{"compound": "LiI(110) covered by Cu(100)", "method": "ML-r²SCAN+rVV10 with HSE06 band edges", "remark": "this method failed a lab check", "electron barrier [eV]": 2.34}
{"compound": "cubic CdS(110) covered by SiTe2(01-11)", "method": "ML-r²SCAN+rVV10 with HSE06 band edges", "remark": "this method failed a lab check", "electron barrier [eV]": 0.56}